{"compound": "ScRhCu2", "space_group": "No. 131", "method": "ML-r2SCAN", "Young's modulus [GPa]": 153}
{"compound": "GdSi2Al2", "space_group": "No. 164", "method": "ML-r2SCAN+rVV10", "Young's modulus [GPa]": 120}
{"compound": "Cr3TaC4", "space_group": "I4/mmm", "method": "ML-r2SCAN", "Young's modulus [GPa]": 477}
{"compound": "Sr3Bi(BO3)3", "space_group": "R-3", "method": "ML-r2SCAN+U", "Young's modulus [GPa]": 90}
{"compound": "LiLa3Si4Ge3Pt3", "space_group": "P21/m", "method": "ML-r2SCAN", "Young's modulus [GPa]": 130}
{"compound": "ZnGaZr5", "space_group": "No. 123", "method": "ML-r2SCAN", "Young's modulus [GPa]": 113}
{"compound": "Fe2HfTiN4", "space_group": "No. 7", "method": "ML-r2SCAN", "Young's modulus [GPa]": 204}
{"compound": "LiDySe2", "space_group": "No. 166", "method": "ML-r2SCAN", "Young's modulus [GPa]": 66}
{"compound": "CaNiBr4", "space_group": "I41/a", "method": "ML-r2SCAN+rVV10", "Young's modulus [GPa]": 31}
{"compound": "CeNb2O5", "space_group": "No. 63", "method": "ML-r2SCAN", "Young's modulus [GPa]": 157}
{"compound": "CaHf2Mn3Al6O18", "space_group": "No. 1", "method": "ML-r2SCAN", "Young's modulus [GPa]": 268}
{"compound": "Sm7Ti9C16", "space_group": "R-3m", "method": "ML-r2SCAN", "Young's modulus [GPa]": 267}